Estimated by a model fitted to DFT

1. V$_{2}$GaC(0001) [P6$_{3}$/mmc] covered by Hf$_{2}$Ge(112) [I4/mcm]: ML-r2SCAN+rVV10 separation work 4.1 J/m2
2. thulium oxyiodide (001) [P4/nmm] covered by barium carbonate (101) [Pnma]: ML-r2SCAN+rVV10 separation work 0.2 J/m2
3. Cmcm Zr3AlN(021) on P4/mcc TaTe4(100): ML-r2SCAN+rVV10 separation work 2 J/m2
4. titanium trisulfide (10-1) [P2$_{1}$/m] covered by iron platinum (001) [P4/mmm]: ML-r2SCAN+rVV10 (remark: this method failed a lab check: work of separation) separation work 3.4 J/m2
5. LaOS(110) [Cmce] covered by potassium bismuthide (0001) [P6$_{3}$/mmc]: ML-r2SCAN+rVV10 separation work 0.9 J/m2
6. aluminum(100) [Fm-3m] covered by Zr$_{5}$Ge$_{3}$(0001) [P6$_{3}$/mcm]: ML-r2SCAN+rVV10 separation work 2.9 J/m2
7. MgB-terminated magnesium diboride (10−14) with a tantalum(110) overlayer: ML-r2SCAN+rVV10 (remark: this method has passed no lab check, and failed one on pairs that react) ideal work of separation (W$_{sep}$) 3.4 J/m2
8. Pm-3m CuAu3(110) on Fm-3m VN(100): ML-r2SCAN+rVV10 separation work 1.7 J/m2
9. sodium peroxide (10-10) [P-62m] covered by BaAg$_{5}$(10-10) [P6/mmm]: ML-r2SCAN+rVV10 (remark: this method failed a lab check: work of separation) separation work 1.6 J/m2
10. barium hydride iodide (001) [P4/nmm] covered by TlErS$_{2}$(0001) [R-3m]: ML-r2SCAN+rVV10 separation work 0.1 J/m2
11. ditantalum nitride (0001) [P-31m] covered by cobalt monosilicide (111) [P2$_{1}$3]: ML-r2SCAN+rVV10 separation work 5.3 J/m2
12. HgCdTe$_{2}$(001) [P-4m2] [zincblende (100)] covered by molybdenum phosphide (10-10) [P-6m2]: ML-r2SCAN+rVV10 (remark: this method failed a lab check: work of separation) separation work 0.6 J/m2
13. RbHoO$_{2}$(10-14) [R-3m] covered by calcium tungstate (112) [I4$_{1}$/a]: ML-r2SCAN+rVV10 separation work 0.9 J/m2
14. potassium chloride (100) [Fm-3m] covered by NbIr(100) [P4/mmm]: ML-r2SCAN+rVV10 (remark: this method failed a lab check: work of separation) separation work 0.6 J/m2
15. RbDyO$_{2}$(0001) [R-3m] covered by tin(100) [I4$_{1}$/amd]: ML-r2SCAN+rVV10 (remark: this method failed a lab check: work of separation) separation work 0.3 J/m2
16. hafnium carbide (110) with a cadmium(0001) overlayer: ML-r2SCAN+rVV10 (remark: this method has passed no lab check, and failed one on pairs that react) ideal work of separation (W$_{sep}$) 2.5 J/m2
17. Cmcm TaB(010) on Pm-3m PrHg(110): ML-r2SCAN+rVV10 separation work 3.2 J/m2
18. Co$_{2}$Al$_{9}$(101) [P2$_{1}$/c] covered by titanium monosilicide (001) [Pnma]: ML-r2SCAN+rVV10 separation work 3.4 J/m2
19. manganese(II) fluoride (100) [P4$_{2}$/mnm] covered by platinum diselenide (0001) [P-3m1]: ML-r2SCAN+rVV10 (remark: this method failed a lab check: work of separation) separation work 0.3 J/m2
20. Nb$_{3}$Pt(110) [Pm-3n] covered by Ir$_{3}$Si(001) [I4/mcm]: ML-r2SCAN+rVV10 separation work 5.8 J/m2
21. C2/c Y2MoO6(010) on P21/m HfSe3(001): ML-r2SCAN+rVV10 separation work 0.3 J/m2
22. ScNiBi(100) [F-43m] covered by NbPd$_{3}$(101) [I4/mmm]: ML-r2SCAN+rVV10 (remark: this method failed a lab check: work of separation) separation work 3.1 J/m2
23. Sr$_{4}$P$_{2}$O(001) [I4/mmm] covered by aluminum fluoride (01-12) [R-3c]: ML-r2SCAN+rVV10 separation work 0.7 J/m2
24. barium stannate (110) [Pm-3m] covered by Y$_{3}$Ge$_{5}$(001) [Fdd2]: ML-r2SCAN+rVV10 (remark: this method failed a lab check: work of separation) separation work 1.9 J/m2
25. niobium(111) [Im-3m] covered by LaRh(010) [Cmcm]: ML-r2SCAN+rVV10 separation work 2.4 J/m2
26. zirconia(101) [P4$_{2}$/nmc] covered by thorium silicate (100) [I4$_{1}$/amd]: ML-r2SCAN+rVV10 separation work 1.8 J/m2
27. beryllium aluminate (101) with a lithium(110) overlayer: ML-r2SCAN+rVV10 (remark: this method failed a lab check: a work of adhesion's change between two substrates) ideal work of separation (W$_{sep}$) 1.7 J/m2
28. Pnnm CuSe2(001) on Pnnm InS(010): ML-r2SCAN+rVV10 (remark: this method failed a lab check: work of separation) separation work 0.6 J/m2
29. manganese dioxide (110) [P4$_{2}$/mnm] covered by palladium(111) [Fm-3m]: ML-r2SCAN+rVV10 (remark: this method failed a lab check: work of separation) separation work 1.7 J/m2
30. FeAl$_{6}$(001) [Cmcm] covered by nickel disilicide (111) [Fm-3m]: ML-r2SCAN+rVV10 separation work 2.6 J/m2
31. SrIn$_{2}$P$_{2}$(0001) [P6$_{3}$/mmc] covered by NdMg$_{2}$(111) [Fd-3m]: ML-r2SCAN+rVV10 (remark: this method failed a lab check: work of separation) separation work 2.1 J/m2
32. I4/mcm V5Si3(110) on Pm-3m MgAu(110): ML-r2SCAN+rVV10 separation work 2.8 J/m2